| compound | space group | case | theory | remark | transition level above valence band (+1/0) [eV] |
|---|---|---|---|---|---|
| SrMgZn<sub>2</sub>F<sub>8</sub> | Cmmm | vacant Mg site | ML-r2SCAN with HSE06 band edges | further charges may be stable | 0.8 |